Machine-learning estimates for known or invented materials.

formula, space group, case, functional, result
CsTbSe2, "R-3m, No. 166", -, ML-DFT-HSE06, electronic part of the relative permittivity (ε_el) 5.0
KRbCr2Sn2S8, P-1, (011) surface, ML-DFT-r2SCAN, ionization potential 4.7 eV